ZrFeSi (space group Pnma), (100)-oriented surface by ML-RPBE => RPBE adsorption energy of H -0.8 eV
K4PtSn9 (space group I4mm) by ML-r2SCAN+rVV10 => r2SCAN-BTE orientationally averaged lattice thermal conductivity at 300 K in the isotopically pure limit 0.4 W/m·K
R-3m B6O(0001) on P42/mnm MgF2(101) by ML-r2SCAN+rVV10 with HSE06 band edges => hole barrier from the film into the substrate 4.3 eV
amorphous Nb0.9Hf0.1O2.45 on SiGe by ML-r2SCAN with hybrid band edges (remark: a learned potential made the glass; this method failed a lab check) => CBO (barrier for electrons) 0.5 eV
silver tetrachlorogallate (space group P21/c) by ML-HSE06 hybrid DFT => predicted band gap 4.4 eV
P-3m1 ZrS2(0001) on I-42d CuAlS2(110) by ML-r2SCAN+rVV10 with HSE06 band edges => hole barrier from the film into the substrate -0.6 eV
tin (space group I41/amd), single silicon impurity atom by ML-r2SCAN meta-GGA => ΔH_sol (elemental solute reference) 0.9 eV
BiCu2SbO4 (space group Cm) by ML-r2SCAN+D4 => compression modulus 47 GPa
ZrNCl (space group R-3m), O on N's site, in the growth that favours it most by ML-r2SCAN+rVV10 with HSE06 band edges (remark: further charges may be stable) => defect formation energy at mid-gap -1.2 eV
Rb13CaI22 (space group P21/c) by ML-r2SCAN meta-GGA => high-frequency dielectric constant ε∞ (r2SCAN) 3.5
Pd (100) contact to single-layer GaTe by ML-r2SCAN+rVV10 with HSE06 band edges (remark: this method failed a lab check) => n-type Schottky barrier 1.0 eV
TaNb6Au (space group Pm-3), (312) surface by ML-r2SCAN meta-GGA => E_surf 2.5 J m-2